Machine-learning estimates, not calculations

Calculations on the orthorhombic Pd3Te2(110)/hexagonal Hf5Al3N(0001) interface with estimated r²SCAN+rVV10 yield a work of separation W_sep of 3.57 J/m^2.